Machine-learning estimates for real and hypothetical materials (not simulated directly).

We ran ML-r2SCAN+rVV10 on trigonal PtSe2(0001) on top of rhombohedral Sr2NBr(10-14) (remark: this method failed a lab check) and found that its work of separation is 0.5 J/m². We ran ML-r2SCAN on Ba2Mn2In2O in P6_3/mmc, no. 194 and found that its shear modulus is 24 GPa. When C10H10BrFAl2OS in P-1 is calculated with ML-HSE06, the predicted band-gap energy is 4.0 eV. We ran ML-HSE06+D3 on AgSc5S8 in C2/m, no. 12 and found that its predicted band-gap energy is 1.8 eV. We ran an ML model of a learned potential on amorphous Ge60Ga9Se31 and found that its mass per unit volume is 4.8 g cm⁻³. When BeZn2Ge3N6 in Fdd2, no. 43 is calculated with ML-r2SCAN, the r2SCAN electronic dielectric constant is 5.4. We ran ML-r2SCAN on Ta3Mn24Al3Zn2Sn4 in P-4m2, no. 115 and found that its bulk elastic modulus is 85 GPa. When epsilon-Fe3C(0001) surface is calculated with ML-r2SCAN, the electron work function is 5.1 eV. We ran ML-r2SCAN on ScTe in P-6m2, no. 187 and found that its predicted band-gap energy is 0.0 eV. We ran ML-r2SCAN on FeW23N48 in C222, no. 21 and found that its effective hole mass is 1.8 m_e. We ran ML-r2SCAN+rVV10 on 2L-RhNbCl (remark: this method failed a lab check) and found that its work of separation is 0.30 J/m². We ran ML-HSE06 on Pt(NO3)F(10-10) surface in P-62m, no. 189 (from the bulk band edges) and found that its E_vac − E_VBM is 8.1 eV.